In0.125Ga0.875As0.1875Sb0.8125/Al0.3125Ga0.6875Sb on InAs(110) was studied in ML-HSE06+SOC (remark: this method failed a lab check), where its hole barrier from the first layer into the second equals 0.05 eV. Within ML-r2SCAN+rVV10, amorphous Si77Ni12Zr11 oxide (remark: a learned potential made the glass) is found to have a formation energy of -2.94 eV/atom. Within ML-r2SCAN+rVV10 with HSE06 band edges, Ir(001) on LiCl(001) (rock salt structure) is found to have an electron barrier of 4.23 eV. LiZnGaSe₃ [Cm, No. 8] was studied in ML-r2SCAN+rVV10, where its mean electron mass equals 0.192 m_e.